Machine-learning estimates, not calculations

Compound & Method & Remark & Work of separation [J m-2] \\
\hline
Ce (111)/TaB (111) (CrB type) interface & ML-r²SCAN+rVV10 & this method has passed no lab check, and failed one on pairs that react & 3.6 \\
TaN (10$\bar{1}$0) [P$\bar{6}$m2] on Ba$_2$NF (0001) [R$\bar{3}$m] & ML-r²SCAN+rVV10 & this method failed a lab check: work of separation & 1 \\
Nb$_5$B$_6$ (010) [Cmmm] on Ti$_5$Si$_4$ (001) [P4$_1$2$_1$2] & ML-r²SCAN+rVV10 & - & 4.3 \\
TaRu (101) [P4/mmm] on LaNi$_2$ (110) [Fd$\bar{3}$m] & ML-r²SCAN+rVV10 & - & 3.8 \\
PdSb$_2$ (100) [Pa$\bar{3}$] on SnO$_2$ (100) [P4$_2$/mnm] & ML-r²SCAN+rVV10 & this method failed a lab check: work of separation & 0.7 \\
AlN (0001)A [P6$_3$mc] on Na$_3$Sb (10$\bar{1}$0) [P6$_3$/mmc] & ML-r²SCAN+rVV10 & - & 1.1 \\
PbF$_2$ (111) [Fm$\bar{3}$m] on KAlF$_4$ (001) [P4/mbm] & ML-r²SCAN+rVV10 & - & 0.2 \\
CsS (010) [Immm] on Ca$_2$AsI (0001) [R$\bar{3}$m] & ML-r²SCAN+rVV10 & - & 0.2 \\
Zr$_5$Te$_4$ (110) [I4/m] on RuB$_2$ (100) [Pmmn] & ML-r²SCAN+rVV10 & - & 1.9 \\
Zr (0001)/ZrSiO$_4$ (100) (zircon type) interface & ML-r²SCAN+rVV10 & this method failed a lab check: a work of adhesion's change between two substrates & 1.9 \\
Fm-3m Pt(100) on P21/c NdSe2(100) & ML-r²SCAN+rVV10 & this method failed a lab check: work of separation & 2.2 \\
I4/mmm Pt2Si(100) on I4/mcm Cr5B3(112) & ML-r²SCAN+rVV10 & - & 4.3 \\
Tm (10$\bar{1}$1) [P6$_3$/mmc] on Ni$_3$C (10$\bar{1}$4) [R$\bar{3}$c] & ML-r²SCAN+rVV10 & - & 4.4 \\
Fm-3m HoS(100) on F-43m CdSe(100) & ML-r²SCAN+rVV10 & this method failed a lab check: work of separation & 0.9 \\
Pt$_3$Ge (101) [I4/mcm] on LiF (100) [Fm$\bar{3}$m] & ML-r²SCAN+rVV10 & this method failed a lab check: work of separation & 0.4 \\
Ir (100) [Fm$\bar{3}$m] on YRh$_2$ (110) [Fd$\bar{3}$m] & ML-r²SCAN+rVV10 & - & 4.5 \\
Au (111) [Fm$\bar{3}$m] on Er (0001) [P6$_3$/mmc] & ML-r²SCAN+rVV10 & - & 3.7 \\
PtSn (10$\bar{1}$0) [P6$_3$/mmc] on IrSi (101) [Pnma] & ML-r²SCAN+rVV10 & - & 2.2 \\
CoB (210) [Pnma] on CoPt (100) [P4/mmm] & ML-r²SCAN+rVV10 & - & 4.3 \\
SrMg (100) [Pm$\bar{3}$m] on Ta$_3$AlC$_2$ (0001) [P6$_3$/mmc] & ML-r²SCAN+rVV10 & - & 2.5 \\
La$_2$BiO$_2$ (101) [I4/mmm] on YbIn (110) [Pm$\bar{3}$m] & ML-r²SCAN+rVV10 & - & 1.5 \\
V$_2$B$_3$ (010) [Cmcm] on BaF$_2$ (110) [Fm$\bar{3}$m] & ML-r²SCAN+rVV10 & this method failed a lab check: work of separation & 0.9 \\
BaZrO$_3$ (100) [Pm$\bar{3}$m] on SrAgP (10$\bar{1}$0) [P6$_3$/mmc] & ML-r²SCAN+rVV10 & - & 0.9 \\
Li$_3$TaO$_4$ (001) [C2/c] on SnF$_4$ (001) [I4/mmm] & ML-r²SCAN+rVV10 & - & 0.4 \\
CoSi$_2$ (111) [Fm$\bar{3}$m] on Ni$_2$Si (001) [Pnma] & ML-r²SCAN+rVV10 & - & 3.2 \\
PtCoO$_2$ (01$\bar{1}$2) [R$\bar{3}$m] on CoSi$_2$ (110) [Fm$\bar{3}$m] & ML-r²SCAN+rVV10 & - & 2.7 \\
Ti$_2$AlN (0001) [P6$_3$/mmc] on KLaO$_2$ (10$\bar{1}$4) [R$\bar{3}$m] & ML-r²SCAN+rVV10 & this method failed a lab check: work of separation & 0.9 \\
Fm-3m PbS(110) on Fm-3m NaI(100) & ML-r²SCAN+rVV10 & - & 0.3 \\
La$_4$Ti$_3$O$_{12}$ (10$\bar{1}$4) [R$\bar{3}$] on AlP (100) [F$\bar{4}$3m] & ML-r²SCAN+rVV10 & - & 2.1 \\
BaAg$_5$ (0001) [P6/mmm] on AlAs (110) [F$\bar{4}$3m] & ML-r²SCAN+rVV10 & this method failed a lab check: work of separation & 1.2 \\
Cu$_3$Au (100) [Pm$\bar{3}$m] on Ta (100) [Im$\bar{3}$m] & ML-r²SCAN+rVV10 & - & 3.9 \\
Ba$_3$P$_4$ (010) [Fdd2] on K$_3$Sb (10$\bar{1}$1) [P6$_3$/mmc] & ML-r²SCAN+rVV10 & - & 0.6 \\